Sn₇Hf₃O₂₀ (P2/m) by ML-r²SCAN, with PBEsol+U's ε∞ → low-frequency dielectric constant 14.6
CaSrBaB₂O₆ (C2/m) by ML-DFT-r2SCAN → low-frequency dielectric constant 11.5
Cd₃K₂Te₄ (R3c) by ML-r²SCAN+rVV10 → low-frequency dielectric constant 11.0
Mo₄Na₂O₁₃ (P4₁22) by ML-r²SCAN and HSE06 → low-frequency dielectric constant 15.5
Li2Zr12O25 (P1) by ML-DFT-HSE06 → low-frequency dielectric constant 19.5
AuAgBaGeSe₄ (C2) by ML-r²SCAN and r²SCAN+rVV10 → low-frequency dielectric constant 12.8
SmBS₃ (Pna2₁) by ML-DFT-r2SCAN → low-frequency dielectric constant 13.6
Ti₂FeO₆ (C2/c) by ML-r²SCAN+U and HSE06 → low-frequency dielectric constant 25.8
Ti₂CuAs₂O₈ (P2₁/c) by ML-r²SCAN, with HSE06's ε∞ → low-frequency dielectric constant 13.3
Rh₃AlCo₂S₈ (R-3m) by ML-r²SCAN and r²SCAN+rVV10 → low-frequency dielectric constant 14.3
CrEr₃S₆ (Pnnm) by ML-DFT-r2SCAN → low-frequency dielectric constant 18.4
NbS₈As₂ (Cmce) by ML-r²SCAN and r²SCAN+rVV10 → low-frequency dielectric constant 6.09
BeAgPS₄ (Pna2₁) by ML-DFT-r2SCAN → low-frequency dielectric constant 8.0
ordered InAs₀.₂P₀.₈ (Cmcm) by ML-r²SCAN and r²SCAN+rVV10 → low-frequency dielectric constant 14.9
lanthanum aluminate (P-1) by ML-PBE0 → low-frequency dielectric constant 14.6
NpFr₂O₄ (I4/mmm) by ML-DFT-r2SCAN → low-frequency dielectric constant 12.5
AlBa₃O₃NHF (P2₁2₁2₁) by ML-r²SCAN and r²SCAN+rVV10 → low-frequency dielectric constant 15.1
cadmium metasilicate (C2/c) by ML-r²SCANh → low-frequency dielectric constant 8.0
Ba4LaZrScSiO11 (P-1) by ML-DFT (LDA) → low-frequency dielectric constant 27.4
C₁₅H₁₄N₂O₂ (Pc) by ML-DFT-r2SCAN → low-frequency dielectric constant 4.02
SnHfGe₂O₇ (C2) by ML-DFT-r2SCAN → low-frequency dielectric constant 33.4
InBi₄SbRuO₁₂ (P4₂nm) by ML-r²SCAN and HSE06 → low-frequency dielectric constant 34.2
Ca₂Sr₂I₃BrClF₃ (C2/m) by ML-r²SCAN and r²SCAN+rVV10 → low-frequency dielectric constant 7.4
LaRbS₂ (R-3m) by ML-r²SCAN and r²SCAN+rVV10 → low-frequency dielectric constant 11.5